This document contains no calculations or measurements, only machine-learned estimates of what each named method would give. Some random noise has been added.

Result for a defect pair of silicon-site gold and germanium-site hafnium in zincblende Si0.5Ge0.5 (F-43m, atomically ordered alloy), estimated DFT-HSE06 level, complex binding energy (> 0 is attractive) for neutral pair from neutral constituents: about 1.3 eV.
Checked the estimated DFT-HSE06 binding energy for neutral defects (energy cost of separating the pair) for a Cu–H defect pair (Cu_{Ge}–H_{i}) in zinc-blende SiGe (long-range-ordered alloy) and got 2.0 eV.
The estimated DFT-HSE06 value of the pair binding energy for neutral pair from neutral constituents (energy released on pairing) for a defect pair of the aluminum interstitial and the manganese interstitial (Alᵢ–Mnᵢ) in zinc-blende SiGe (F4̄3m, chemically ordered alloy) is about 1.3 eV.
If estimated DFT-HSE06 is used for Nb on Ge's site next to interstitial Ni in zinc-blende SiGe (F-43m, an ordered alloy), the resulting binding energy (positive if they attract) (between neutral defects) is about 2.1 eV.
The E_b (neutral defects, positive means attraction) for the Zr_Si–Al_Si center in diamond cubic elemental silicon (Fd-3m), according to estimated DFT-HSE06, is 0.9 eV.
Checked the estimated DFT-HSE06 full dissociation energy (cost of separating the cluster into a vacancy and individual dopants, all neutral) for a monovacancy with one Sb and two N substituted in its first shell in diamond-cubic Ge (Fd-3m, #227) and got 4.74 eV.
With the estimated DFT-HSE06 functional, the E$_{bind}$ (isolated defects minus complex) for neutral pair from neutral constituents for the oxygen-zinc pair (OSi–ZnSi) in zinc-blende Si$_{0.5}$Ge$_{0.5}$ (an ordered alloy) works out to 1.4 eV.
With exchange and correlation described by estimated DFT-HSE06, the E_bind (energy released on pairing) for neutral defects for Cl on a lattice site complexed with Hf on a lattice site in diamond cubic Si (Fd-3m, cubic) is about 2.1 eV.
Turning to the dopant-decorated vacancy Te4V in diamond-cubic Ge (Fd-3m) with the Mo_i defect attached, the estimated DFT-HSE06 interstitial binding energy (relative to the existing neutral cluster and a distant neutral interstitial, positive if bound) amounts to 1.0 eV.
[estimated DFT-HSE06] The total complex binding energy (summed formation energies of the neutral constituents minus that of the neutral cluster) for a dopant-vacancy complex of composition SbB3V in silicon-I is 4.2 eV.
Turning to a tungsten–aluminum defect pair (W_i–Al_Ge) in zinc-blende SiGe (ordered mixed crystal), the estimated DFT-HSE06 complex binding energy (positive if bound) for neutral defects amounts to 1.5 eV.
The pair binding energy (neutral pair from neutral constituents, energy released on pairing) obtained with estimated DFT-HSE06 for a pair made of substitutional B and substitutional Ta (B_Si–Ta_Si) in Si (silicon) is 1.76 eV.
For a nearest-neighbor Pt_Si–Na_Ge pair in zinc-blende SiGe (an ordered alloy), the pairing energy for neutral defects (energy released on pairing) expected from estimated DFT-HSE06 is 1.66 eV.
For a vacant site bordered by one Bi and one C in substitutional positions in diamond-cubic Ge (Fd-3m), the total neutral-cluster binding energy expected from estimated DFT-HSE06 is 2.2 eV.
